Estimated by a model fitted to DFT

Formula, Method, Remark, Ideal work of separation [J m⁻²]
double perovskite Ca3WO6 (010) on a tetragonal CuGaSe2 (110) substrate, surrogate r²SCAN+rVV10, -, 1.07
Fm-3m Ir(110) on P4mm BaTiO3(100), surrogate r²SCAN+rVV10, this method failed a lab check: work of separation, 2.23
I4/mmm TiAl3(001) on P-3m1 SnS2(0001), surrogate r²SCAN+rVV10, this method failed a lab check: work of separation, 2.53
hexagonal Sc5Ge3 (10-11) on a hexagonal Be (0001) substrate, surrogate r²SCAN+rVV10, -, 2.3
cubic Pd3Sn (100) on a cubic SrTiO3 (110) substrate, surrogate r²SCAN+rVV10, this method failed a lab check: work of separation, 1.15
hexagonal YGa2 (11-20) on a tetragonal TiAlN2 (001) [rock salt (100)] substrate, surrogate r²SCAN+rVV10, -, 1.8
cubic MgAu (100) on a β-Mo2N (100) substrate, surrogate r²SCAN+rVV10, -, 2.27
fcc Cu (100) on a cubic VH2 (110) substrate, surrogate r²SCAN+rVV10, -, 2.54
fcc Ag (111) on a CrB-type NiB (010) substrate, surrogate r²SCAN+rVV10, -, 2.24
bcc W (110) on a C15 ScNi2 (111) substrate, surrogate r²SCAN+rVV10, -, 4.97
α-Pt2Si (101) on a tetragonal CuAl2 (101) substrate, surrogate r²SCAN+rVV10, -, 2.82
rhombohedral RbDyO2 (10-14) on a tetragonal Bi2O2Se (101) substrate, surrogate r²SCAN+rVV10, -, 0.75
cubic SiGe (110) on an orthorhombic CaTiO3 (001) substrate, surrogate r²SCAN+rVV10, -, 1.78
monoclinic Sr2Ru3O10 (10-1) on a cubic NaCl (110) substrate, surrogate r²SCAN+rVV10, this method failed a lab check: work of separation, 0.7
R32 Ni3Se2(10-11) on Fm-3m Au(111), surrogate r²SCAN+rVV10, -, 1.3
Cmcm Hf3AlN(010) on R-3c InF3(0001), surrogate r²SCAN+rVV10, this method failed a lab check: work of separation, 3.27